{"compound": "rhombohedral Nb2Ra4TeO12", "space_group": "R3m", "method": "ML-DFT-r2SCAN", "electronic permittivity": 4.45}
{"compound": "a-Si60Cu40", "method": "ML-DFT-r2SCAN", "remark": "a learned potential made the glass", "density [g/cm³]": 4.88}
{"compound": "trigonal InHSeS", "space_group": "P-3m1", "method": "ML-DFT-r2SCAN", "electron effective mass [m_e]": 0.229}
{"compound": "TlMg15ScSi7O32", "space_group": "Pm", "method": "ML-PBE0", "formation energy [eV/atom]": -2.82}
{"compound": "orthorhombic Re3B", "space_group": "Pnma", "system": "neutral Re vacancy defect, rhenium chemical potential at its upper limit", "method": "ML-DFT-r2SCAN", "formation energy [eV]": 1.84}
{"compound": "Be (0001) on δ-MoN-type MoN (0001)", "method": "ML-r²SCAN+rVV10", "remark": "this method failed a lab check", "work of separation [J/m²]": 3.31}
{"compound": "orthorhombic LuZn2CuSe4", "space_group": "Fmm2", "system": "neutral Se vacancy defect, selenium chemical potential at its upper limit", "method": "ML-r²SCAN+rVV10", "formation energy [eV]": 3.46}
{"compound": "amorphous Al36La28Co25Zr11 oxynitride with 67% N", "method": "ML-r²SCAN with HSE06's shift", "remark": "a learned potential made the glass; this method failed a lab check", "estimated Tauc gap [eV]": 3.06}
{"compound": "cubic ZnPdMgSc(331) slab", "space_group": "F-43m", "method": "ML-DFT-r2SCAN", "work function [eV]": 3.66}
{"compound": "amorphous Zr63Hf20Mg17 oxide", "method": "ML-r²SCAN+rVV10", "remark": "a learned potential made the glass", "formation energy [eV/atom]": -3.59}
{"compound": "tetragonal InLi7Sb2(118) slab", "space_group": "I4/mmm", "method": "ML-r²SCAN+rVV10", "surface energy [J/m2]": 0.64}
{"compound": "triclinic Y4BaS2Cl6F4", "space_group": "P-1", "method": "ML-r²SCAN+rVV10", "remark": "without LO-TO splitting", "highest zone-center phonon [cm-1]": 448}
{"compound": "BaCr4S7", "space_group": "P21/c", "system": "Ba vacancy", "method": "ML-r²SCAN with HSE06 band edges", "remark": "further charges may be stable", "transition level above valence band (+1/0) [eV]": 0.22}
{"compound": "a-W59N28Au13", "method": "ML-DFT-r2SCAN", "remark": "a learned potential made the glass", "density [g/cm³]": 15.97}
{"compound": "triclinic Cu4LaP3", "space_group": "P1", "method": "ML-DFT-r2SCAN", "remark": "without LO-TO splitting", "highest zone-center phonon [cm-1]": 371}
{"compound": "Y3CuO", "space_group": "Cmcm", "method": "ML-DFT-r2SCAN", "formation energy [eV/atom]": -1.34}
{"compound": "Pt (001) on andalusite-type Al2SiO5 (001)", "method": "ML-r²SCAN+rVV10 with HSE06 band edges", "electron barrier [eV]": 4.29}
{"compound": "AgInSe2 (110) [I-42d] deposited on BaSi2O5 (100) [Pnma]", "method": "ML-r²SCAN+rVV10 with HSE06 band edges", "valence offset (film less substrate) [eV]": 2.14}
{"compound": "ScSr2O2", "space_group": "I4/mmm", "system": "(112) surface", "method": "ML-DFT-r2SCAN", "surface energy [J/m2]": 0.54}
{"compound": "RuAl (110) on lithium metasilicate-type Li2SiO3 (100)", "method": "ML-r²SCAN+rVV10 with HSE06 band edges", "electron barrier [eV]": 3.16}
{"compound": "tetragonal BeAg2GeS4", "space_group": "I-4", "method": "ML-r²SCANh", "electronic permittivity": 5.99}
{"compound": "monoclinic Pt12Pd8Sn4Ga3", "space_group": "C2/m", "method": "ML-DFT-r2SCAN", "plasma frequency [eV]": 3.36}
{"compound": "tetragonal SnAl2Mg", "space_group": "P4/mmm", "method": "ML-DFT-r2SCAN", "formation energy [eV/atom]": 0.10}
{"compound": "monoclinic GaLa6O10", "space_group": "P2/c", "method": "ML-DFT-r2SCAN", "bulk modulus [GPa]": 110}